Surrogate-model predictions for materials that may not exist.

[ML-r2SCAN meta-GGA] amorphous B53Ba37Zr10 oxynitride with 43% N (remark: a learned potential made the glass): static relative permittivity = 12
[ML-r2SCAN meta-GGA] amorphous (Bi2O3)0.304(BaO)0.519(La2O3)0.178 (remark: a learned potential made the glass): static relative permittivity = 17